# Properties predicted by machine learning

ML-r²SCAN run on La3Ir4Sn4 (I-43m) finished: reflectivity for light of wavelength 650 nm = 50.9 %
ML-r²SCAN run on CaRu3Si2 (Imma) finished: reflectivity for light of wavelength 650 nm = 55.3 %
ML-r²SCAN+rVV10 run on TaSeS (P-3m1) finished: reflectivity for light of wavelength 650 nm = 28.0 %
ML-r²SCAN run on intermetallic Ca5Ga3 (I4/mcm) finished: reflectivity for light of wavelength 650 nm = 62.0 %
ML-r²SCAN run on Rh3Cu4Si4 (rhodium copper silicide) (Immm) finished: reflectivity for light of wavelength 650 nm = 51.3 %
ML-r²SCAN run on CaGaSi (calcium gallium silicide) (P6_3/mmc) finished: reflectivity for light of wavelength 650 nm = 37.9 %
ML-r²SCAN run on Yb2Ti3Nb3Pt19 (Pmm2) finished: reflectivity for light of wavelength 650 nm = 57.4 %
ML-r²SCAN run on Sm3Sc6Si2Ge (R-3m) finished: reflectivity for light of wavelength 650 nm = 51.4 %
ML-r²SCAN run on intermetallic Ce3Gd3Ga5Ni8 (I4mm) finished: reflectivity for light of wavelength 650 nm = 55.0 %
ML-r²SCAN run on Ag4TeSe (Amm2) finished: reflectivity for light of wavelength 650 nm = 34.0 %
ML-r²SCAN run on Mg2Pt3CuGe4 (magnesium platinum copper germanide) (P-4m2) finished: reflectivity for light of wavelength 650 nm = 67.3 %
ML-r²SCAN run on CaY2SnC (calcium yttrium tin carbide) (P4/mmm) finished: reflectivity for light of wavelength 650 nm = 42.1 %
ML-r²SCAN run on Ba2Ir2GaAl3 (Cm) finished: reflectivity for light of wavelength 650 nm = 56.3 %
ML-r²SCAN run on La2CoN2 (I4/mmm) finished: reflectivity for light of wavelength 650 nm = 30.5 %
ML-r²SCAN+rVV10 run on Y8PBi3S3 (R-3m) finished: reflectivity for light of wavelength 650 nm = 34.3 %
ML-r²SCAN run on Ba2Ag12Ge5 (barium silver germanide) (R-3m) finished: reflectivity for light of wavelength 650 nm = 62.4 %
ML-r²SCAN run on Ni2GeSi (P2_1/m) finished: reflectivity for light of wavelength 650 nm = 52.4 %
ML-r²SCAN+rVV10 run on Y8GeTe4S3 (R-3m) finished: reflectivity for light of wavelength 650 nm = 38.2 %
ML-r²SCAN run on intermetallic Rh8AuZn2 (C2/m) finished: reflectivity for light of wavelength 650 nm = 75.3 %
ML-r²SCAN run on ZrTiFeSc (F-43m) finished: reflectivity for light of wavelength 650 nm = 51.9 %
ML-r²SCAN run on intermetallic Ti3RhZn2 (P4/mmm) finished: reflectivity for light of wavelength 650 nm = 57.4 %
ML-r²SCAN run on intermetallic LuAgGa (P-6m2) finished: reflectivity for light of wavelength 650 nm = 60.8 %
ML-r²SCAN run on intermetallic Sc6Cu3Ir2Pd (P-3m1) finished: reflectivity for light of wavelength 650 nm = 53.4 %
ML-r²SCAN run on intermetallic Ti6IrBi (Pm-3) finished: reflectivity for light of wavelength 650 nm = 64.2 %
ML-r²SCAN run on intermetallic TiAl8Fe3Pd14 (R-3m) finished: reflectivity for light of wavelength 650 nm = 59.3 %
ML-r²SCAN run on Ba2Mg18Pd3Pt6Au4 (P-62m) finished: reflectivity for light of wavelength 650 nm = 72.3 %
ML-r²SCAN run on intermetallic MoCuZnGa (Pmmm) finished: reflectivity for light of wavelength 650 nm = 41.8 %
ML-r²SCAN run on intermetallic Sc3VCu4 (P4/mmm) finished: reflectivity for light of wavelength 650 nm = 49.3 %
ML-r²SCAN run on Ti2IrNi (P4/mmm) finished: reflectivity for light of wavelength 650 nm = 50.1 %
ML-r²SCAN run on Sr2NiGe2 (strontium nickel germanide) (C2/m) finished: reflectivity for light of wavelength 650 nm = 43.4 %
ML-r²SCAN run on intermetallic AgPdAuGa (Pmmm) finished: reflectivity for light of wavelength 650 nm = 63.6 %
ML-r²SCAN run on intermetallic Ga7Pd (Fm-3m) finished: reflectivity for light of wavelength 650 nm = 86.5 %